These calculated values have been blurred a little, so none is exact

baddeleyite-type hafnia, tin–magnesium complex (Sn_Hf–Mg_Hf) by approximate HSE (remark: the host may rearrange around Mg_Hf–Sn_Hf(+2); the host may rearrange around Mg_Hf–Sn_Hf(+1); a lower state of Mg_Hf–Sn_Hf(+1) may be missing) → transition level above valence band (+2/+1) 0.2 eV